Q: What does ML-HSE06 + SOC give for Si0.1875Ge0.8125/Si0.15625Ge0.84375 on Ge(110) (remark: this method failed a lab check)?
A: The conduction band offset of Si₀.₁₅₆₂₅Ge₀.₈₄₃₇₅ with respect to Si₀.₁₈₇₅Ge₀.₈₁₂₅ is 0.0 eV.